ML-DFT-r2SCAN predicts that BiF3 in Pm-3m has a hole mass of 0.6 m_e.

ML-r2SCAN+rVV10 and PBEsol+U predicts that RaSnS3 in P63/mmc has an electronic permittivity of 7.2.

ML-DFT-HSE06 gives a C-on-O substitution in Lu(SeO3)F in P21/m (remark: further charges may be stable) a transition level above valence band (0/-1) of 3.7 eV.

ML-r2SCAN+rVV10 with HSE06 band edges predicts that the HfTe2–1L-SnSe interface (remark: this method failed a lab check) has an electron barrier of 1.4 eV.

ML-DFT-r2SCAN gives La2Ag4GeSb3 in P-4m2 a bulk modulus of 74 GPa.

ML-DFT-HSE06 predicts that CuTcF7 in C2/c has a predicted band gap of 2.7 eV.

ML-r2SCAN+rVV10 gives CsSHSe3 in C2/m a hole mass of 1.1 m_e.

ML-r2SCAN+rVV10 gives β-BeO2H2(001) on a rhombohedral Sb2Te2Se(0001) substrate (remark: this method failed a lab check) a work of separation of 0.2 J/m².

ML-DFT-r2SCAN gives amorphous Zr67B13C20 (remark: a learned potential made the glass) a formation energy of -0.3 eV/atom.

ML-r2SCAN+rVV10 gives Cs2Li2HfTh2In4Te10 in C2 a mean lattice thermal conductivity with one isotope of each element at 300 K by the Boltzmann equation in r2SCAN of 0.4 W/(m K).

ML-DFT-HSE06 predicts that a Cr-on-Ga substitution in ZnGaAsTe in R3m (remark: further charges may be stable) has a transition level above valence band (0/-1) of 0.5 eV.

ML-DFT-r2SCAN predicts that Tl dissolved in Mo at 850 K has a free energy of segregation to grain boundaries of -1.3 eV.

ML-r2SCAN with HSE06 band edges predicts that a N-on-O substitution in Al2Mo3O12 in Pbcn (remark: further charges may be stable) has a transition level above valence band (+1/0) of 1.2 eV.

ML-DFT-r2SCAN predicts that C8H20N14Ni in P-1 has a shear modulus of 8 GPa.

ML-r2SCAN with HSE06 band edges gives an O interstitial in SrSi4O9 in P-6c2 (remark: further charges may be stable) a transition level above valence band (0/-1) of 2.8 eV.

ML-r2SCAN+rVV10 with HSE06 band edges gives a Mg-on-In substitution in ordered InAs0.875P0.125 in F-43m (at the chemical potential limit most favorable to the defect) (remark: further charges may be stable) a formation energy with Fermi level in mid gap of 0.6 eV.

ML-r2SCAN+rVV10 predicts that amorphous Si39C17N33H11 (at.%, mass density 2.388 g cm⁻³) (remark: a learned potential made the glass) has a Young's modulus of 176 GPa.

ML-DFT-r2SCAN gives crystalline HfWN2 on amorphous SiO2 (remark: a learned potential made the glass; this method failed a lab check) an effective work function of 4.6 eV.

ML-r2SCAN+rVV10 with HSE06 band edges gives a monoclinic Al2O3(100)/rock-salt MgO(100) junction a valence offset (film less substrate) of -0.3 eV.

ML-r2SCAN+rVV10 predicts that tetragonal V8N(110) on an α-Ti3SiC2(10-12) substrate (remark: this method failed a lab check) has a work of separation of 4.5 J/m².

ML-r2SCAN+rVV10 with HSE06 band edges predicts that F-43m BeS(110) on R-3m NaErS2(10-14), fit 3 (remark: 4f levels left out) has a valence offset (film less substrate) of -0.3 eV.

ML-r2SCAN+U and HSE06 predicts that BiFe(AsO4)2 in I-4m2 has an electronic permittivity of 4.6.

ML-r2SCAN+D4 predicts that Li2ZnGaGeSb in P3m1 has a predicted band gap of 0.0 eV.

ML-r2SCAN+rVV10 predicts that the (010) surface of ZrMgTe4 in Cmc21 has a surface energy of 0.2 J/m².